Rough figures, taken from calculations and perturbed at random

alpha-Al2O3 (R-3c), Hf_Al-La_Al pair by approximate HSE06 => +1/0 charge-state transition energy above the VBM 6.75 eV
InGaZnO4 (P2/m), Hf on In's site next to a vacancy of Zn, an ordered alloy by approximate HSE06 (remark: the host may rearrange around Hf_In–v_Zn(+2); a lower state of Hf_In–v_Zn(+2) may be missing; the host may rearrange around Hf_In–v_Zn(+1)) => ε(+2/+1) above the valence band maximum 0.22 eV